Values estimated by a neural network for possibly hypothetical materials (not first-principles results):

At the ML model of a dielectric-dependent hybrid+SOC level, AgNbO3/SrTiO3 (substrate: La0.5Y0.5Ga0.25Sc0.75O3(001)) (remark: this method failed a lab check) shows a hole barrier from the first layer into the second of 0.52 eV.
According to an ML model of a dielectric-dependent hybrid+SOC, Sr0.5Pb0.5HfO3/PbHfO3 on SrTiO3(001) (remark: this method failed a lab check) has a hole barrier from the first layer into the second of 0.14 eV.
According to an ML model of a dielectric-dependent hybrid+SOC, La0.5Bi0.5Ga0.25Sc0.75O3/Sr0.5Pb0.5HfO3 on Sr0.5Pb0.5HfO3(001) (remark: this method failed a lab check) has a hole barrier from the first layer into the second of -0.13 eV.
At the ML model of a dielectric-dependent hybrid+SOC level, β-Al0.5In0.5GaO3/β-AlIn0.25Ga0.75O3 (substrate: β-Ga2O3(010)) (remark: this method failed a lab check) shows a hole barrier from the first layer into the second of 0.29 eV.
At the ML model of a dielectric-dependent hybrid+SOC level, NaTaO3/Ba0.5Ca0.5Sn0.25Ge0.75O3 (substrate: GdScO3(001)) (remark: this method failed a lab check) shows a hole barrier from the first layer into the second of -0.06 eV.
At the ML model of a dielectric-dependent hybrid+SOC level, PbZr0.25Ge0.75O3/KNbO3 on NdGaO3(001) (remark: this method failed a lab check) shows a hole barrier from the first layer into the second of 0.81 eV.
According to an ML model of a dielectric-dependent hybrid+SOC, LaGa0.75Sc0.25O3/PbHfO3 on PbSnO3(001) (remark: this method failed a lab check) has a hole barrier from the first layer into the second of -0.87 eV.
According to an ML model of a dielectric-dependent hybrid+SOC, Y0.5Bi0.5ScO3/KNbO3 (substrate: Ba0.5Sr0.5Sn0.25Ge0.75O3(001)) (remark: this method failed a lab check) has a hole barrier from the first layer into the second of 0.99 eV.
At the ML model of a dielectric-dependent hybrid+SOC level, β-In0.25Ga1.75O3/β-AlIn0.5Ga0.5O3 (substrate: β-Al0.75Ga1.25O3(001)) (remark: this method failed a lab check) shows a hole barrier from the first layer into the second of -0.05 eV.
According to an ML model of a dielectric-dependent hybrid+SOC, La0.5Y0.5GaO3/KNbO3 (substrate: CaHfO3(001)) (remark: this method failed a lab check) has a hole barrier from the first layer into the second of -0.24 eV.
According to an ML model of a dielectric-dependent hybrid+SOC, KNbO3/Sr0.5Pb0.5HfO3 on Ca0.5Pb0.5HfO3(001) (remark: this method failed a lab check) has a hole barrier from the first layer into the second of -0.67 eV.
At the ML model of a dielectric-dependent hybrid+SOC level, La0.5Y0.5ScO3/Ba0.5Ca0.5SnO3 (substrate: KNbO3(001)) (remark: this method failed a lab check) shows a hole barrier from the first layer into the second of 0.80 eV.
At the ML model of a dielectric-dependent hybrid+SOC level, PbTiO3/AgNbO3 on Ba0.5Pb0.5TiO3(001) (remark: this method failed a lab check) shows a hole barrier from the first layer into the second of 0.27 eV.
According to an ML model of a dielectric-dependent hybrid+SOC, β-Al0.5In0.5GaO3/β-AlGaO3 (substrate: β-Ga2O3(−201)) (remark: this method failed a lab check) has a hole barrier from the first layer into the second of 0.58 eV.
At the ML model of a dielectric-dependent hybrid+SOC level, La0.5Bi0.5Al0.75Sc0.25O3/Ba0.5Pb0.5TiO3 (substrate: Ba0.5Sr0.5TiO3(001)) (remark: this method failed a lab check) shows a hole barrier from the first layer into the second of -0.55 eV.
At the ML model of a dielectric-dependent hybrid+SOC level, β-In0.5Ga1.5O3/β-Al0.25In0.25Ga1.5O3 (substrate: β-Al1.5Ga0.5O3(010)) (remark: this method failed a lab check) shows a hole barrier from the first layer into the second of 0.07 eV.